Estimates, from a fitted model

Columns: ML-estimated band gap [eV]; ML-estimated atomic volume [Å³]; ML-estimated Debye temperature [kelvin]; ML-estimated incompressibility [GPa]
Na$_2$Pt$_{0.8}$Pd$_{0.2}$C$_4$Cl$_2$N$_4$ is 3.48, 18.75, 197, 15.9
Si$_{0.99}$Ge$_{0.01}$O$_2$ is 8.63, 12.93, 578, 40.4
K$_2$ZnBi$_2$S$_5$ is 1.62, 26.6, 200, 29.4
Ag$_2$HgHfS$_4$ is 1.86, 22.4, 160, 48.7
potassium titanium iodide (K2TiI6) is 1.07, 39.6, 114, 12.1
CsTaS4 is 1.96, 29.1, 156, 16.8
PrBr2.82Cl0.18 is 4.72, 29.8, 172, 30.6
P$_2$S$_{2.94}$O$_{0.06}$ is 3.00, 23.4, 221, 13.4